- N4W3Rh (Pmmm): ML-r2SCAN stiffness matrix element C33 618 GPa
- MgHfN2 (001) surface (I41/amd): ML-r2SCAN predicted energy gap at the surface 1.0 eV
- Co6Pt2Si (Cmcm): ML-r2SCAN resistivity scaling figure of merit ρλ for the best axis 10 ×10⁻¹⁶ Ω m²
- Ca2Rh3IrAs4 (P2): ML-r2SCAN R(633 nm) 52 %
- Na2CaZnAs2 (Pmc21): ML-r2SCAN shifted to the HSE06 gap lowest photon energy with direct absorption coefficient α_dir ≥ 10 μm⁻¹ 2.3 eV
- TiCoN5 (Cm): ML-BEEF-vdW magnetic moment per atom 0.00 μB/atom
- LaVO4 (lanthanum orthovanadate) (C2/c), interstitial vanadium: ML-r2SCAN with HSE06 band edges (remark: further charges may be stable) transition level ε(+1/0) measured down from the CBM 1.1 eV
- YScPdAg (P4mm): ML-r2SCAN ħω_p,min 5.1 eV
- In0.5Ga0.5As/In0.5Al0.5As on GaAs(001): ML-HSE06 with spin–orbit coupling predicted energy gap of In0.5Al0.5As 1.5 eV
- NiNb4Zn5 (P4/mmm): ML-r2SCAN ħω_p,min 3.0 eV
- Y2Ga6Tl (P-3m1): ML-r2SCAN interband ε_2 at 1.5 eV 40
- ordered Ga0.8In0.2P (R3m), 300 K: ML-r2SCAN+rVV10 lattice part of the thermal conductivity along c 32 W/m·K
- PrZnSn (P63/mmc): ML-r2SCAN width of the hyperbolic region 0.00 eV
- Al2Zn5Ni3IrN (I4mm): ML-r2SCAN R(633 nm) 53 %
- AgNiTe2 (R-3m): ML-r2SCAN stiffness matrix element C11 105 GPa
- Ba2CaZrZn4In6 (P3m1): ML-r2SCAN quasi-static Q_LSPR (−ε_1/ε_2) at 633 nm 0.1
- MnZn3In8Tc3Ir (I4/mmm): ML-r2SCAN stiffness matrix element C66 63 GPa
- ZrPd3Ni2 (Cmmm): ML-r2SCAN unscreened Drude plasma energy 3.8 eV
- KPt(HF2)F4 (C2): ML-r2SCAN shifted to the HSE06 gap direct-transition absorption coefficient α(589 nm) 0 per μm
- AlNiGe (Pnma): ML-r2SCAN Weiss temperature θ_W 95 K
- YCuO2(10-10) on AlGaN2(010) [wurtzite (10-10)]: ML-r2SCAN+rVV10 interface dipole -0.6 eV
- Sr2NiZn2Se3 (R3m): ML-r2SCAN phonon free energy at 298 K -41 meV/atom
- ordered Ca2Al0.25Ga1.75Cd3 (C2/m): ML-r2SCAN bulk modulus of elasticity 49 GPa
- Mg2TaWO6 (R3): ML-r2SCAN+U and HSE06 maximum longitudinal piezoelectric strain coefficient 4 pC/N